Approximate values from a learned model

compound  space group  system  functional  remark  result
Sn (110)/hexagonal CdS (10-10), coincidence cell 2  -  -  ML-r2SCAN+rVV10 with HSE06 band edges  this method failed a lab check  n-type Schottky barrier 0.44 eV
Ga(010) on In2O3(110) (bixbyite structure)  -  -  ML-r2SCAN+rVV10 with HSE06 band edges  -  n-type Schottky barrier -0.36 eV
NaCl (100) deposited on 4H SiC (0001)A  -  -  ML-r2SCAN+rVV10 with HSE06 band edges  -  valence band discontinuity ΔEv (positive if higher in the film) -3.48 eV
monoclinic La2SnO4  No. 14  -  ML-r2SCAN+rVV10  -  ΔEf -3.06 eV/atom
TiRhGa2  Cmcm  (112) surface  an ML model of the study of adsorption in HSE06+D4 (starting from r2SCAN's structures)  -  ΔE_ads(CO) at the HSE06-D4 level -1.80 eV
Ca4SeO3  Pmn21  -  ML-DFT-HSE06  -  electronic contribution to the dielectric constant 3.43
tetragonal DyTaO4  No. 141  -  ML-r2SCANh  without LO-TO splitting  highest phonon wavenumber at q = 0 (without LO–TO splitting) 905 cm^-1
CsNd2Ag3Te5  Cmcm  -  ML-r2SCAN+rVV10  -  ΔEf -1.08 eV/atom
MgPd contact to β-Ga2O3 (-201)  -  -  ML-r2SCAN with HSE06 band edges  this method failed a lab check  n-type Schottky barrier -0.09 eV
rhombohedral MgTa4Ni3As4O20  No. 166  -  ML-DFT-r2SCAN  -  ΔEf -2.11 eV/atom
crystalline YTc on top of a-Al2O3, interfacial oxygen 2 nm⁻²  -  -  ML-DFT-r2SCAN  a learned potential made the glass  work per unit area to separate the interface without relaxation 3.60 J/m^2
BaSbO2I  Cmcm  I on O's site  ML-r2SCAN with HSE06 band edges  further charges may be stable  acceptor level (−/0) above Ev 2.68 eV
orthorhombic Ti3Ta18Nb3Hg5Mg  No. 35  (010) slab  ML-RPBE  -  carbon adsorption energy calculated with the RPBE functional 3.46 eV
Ta2C contact to BAs (001)  -  -  ML-DFT-r2SCAN  -  specific interface energy γi 1.55 J/m^2
monoclinic P12H18SrN8O10  No. 5  -  ML-r2SCAN+rVV10  -  effective mass of electrons 1.95 m₀
weberite-type Na2NiAlF7  -  -  ML-DFT-HSE06  -  electronic contribution to the dielectric constant 1.94
orthorhombic CdGa2O4  No. 74  -  ML-DFT-r2SCAN  -  static εr 12.2
rhombohedral Y2SiN  No. 166  (0001) slab  ML-DFT-r2SCAN  -  work function 4.08 eV
monoclinic CaLaCrMoO6  No. 4  -  ML-DFT-r2SCAN  -  ΔEf -2.88 eV/atom
Pd2Si (10-10)/BiInO3 (010)  -  -  ML-r2SCAN+rVV10 with HSE06 band edges  this method failed a lab check  n-type Schottky barrier 1.58 eV
Y (0001) coating on Si3N4 (10−10) (β-silicon nitride structure)  -  -  ML-r2SCAN+rVV10 with HSE06 band edges  -  n-type Schottky barrier 3.01 eV
BaZrO3/KTaO3 heterojunction, coherently strained to (001)-oriented AgTa0.75Nb0.25O3  -  -  an ML model of a dielectric-dependent hybrid with spin–orbit coupling  this method failed a lab check  conduction band discontinuity ΔEc (positive if higher in the second layer) -1.35 eV
monoclinic Ce2Np3UTl4Se12  No. 12  -  ML-r2SCAN, quasi-harmonic to first order  -  mean linear thermal expansion coefficient at 300 K from r2SCAN 13.6 ×10⁻⁶ K⁻¹
GaAs/In0.3125Al0.5Ga0.1875P heterojunction, coherently strained to (001)-oriented InP  -  -  ML-HSE06 with spin–orbit coupling  this method failed a lab check  valence band discontinuity ΔEv (positive if higher in the first layer) 0.62 eV